Calculated results with some random noise added

4H-SiC, interstitial H adjacent to one H atom in an interstitial position
functional: approximate HSE06
ε(+2/0) above the valence band maximum: 0.56 eV

β-Si3N4, nearest-neighbor pair of hafnium at a silicon site and carbon replacing a silicon atom
functional: approximate HSE06
remark: some electrons of C_Si–Hf_Si(-4) may be the host's own; C_Si–Hf_Si(-4) may not be converged
thermodynamic -3/-4 level above the valence band: 5.31 eV